1. W3Ag4CaO12 (P2/c): ML-r2SCAN meta-GGA (remark: without LO-TO splitting) highest Γ-point phonon frequency 905 cm-1
2. In2C3N6 (C2/m): ML-r2SCAN meta-GGA (remark: without LO-TO splitting) highest Γ-point phonon frequency 2152 cm-1
3. YBr2 (Pnna): ML-r²SCAN+rVV10 (remark: without LO-TO splitting) highest Γ-point phonon frequency 217 cm-1
4. CdMnTe2 (Pm): ML-r²SCAN+rVV10 (remark: without LO-TO splitting) highest Γ-point phonon frequency 188 cm-1
5. HfNa2TeO6 (R3): ML-HSE06 hybrid DFT (remark: without LO-TO splitting) highest Γ-point phonon frequency 772 cm-1
6. LuSn2TaO8 (I-4m2): ML-r2SCAN meta-GGA (remark: without LO-TO splitting) highest Γ-point phonon frequency 819 cm-1
7. LiSbP2O7 (C2): ML-r2SCAN meta-GGA (remark: without LO-TO splitting) highest Γ-point phonon frequency 1161 cm-1
8. AlCa2SbO6 (Fm-3m): ML-r2SCAN meta-GGA (remark: without LO-TO splitting) highest Γ-point phonon frequency 842 cm-1